According to ML-r2SCAN, the (111) surface of YScPdAg (F-43m) has a surface energy γ of 1.2 J m-2.
According to ML-r2SCAN, a (11$\bar{2}$2) slab of CaNi$_{2}$F$_{6}$ (P$\bar{3}$1m, #162) has a surface energy γ of 0.7 J m-2.